Machine-learning estimates, not calculations

With ML-predicted r2SCAN+rVV10, we obtain for the orthorhombic Cu2GeTe3(101)/tetragonal NbIr(101) interface a work of separation of 2.36 J/m².
Calculations on the orthorhombic MgTi2O5(110)/cubic Rb2SnCl6(100) interface with ML-predicted r2SCAN+rVV10 yield a work of separation of 0.28 J/m².
With ML-predicted r2SCAN+rVV10, we obtain for Pm-3m ErMg(110) on Fd-3m C(111) (remark: this method failed a lab check: work of separation) a work of separation of 4.16 J/m².
With ML-predicted r2SCAN+rVV10, we obtain for the orthorhombic Ga(001)/hexagonal Zr5Si3(10-11) interface a work of separation of 2.83 J/m².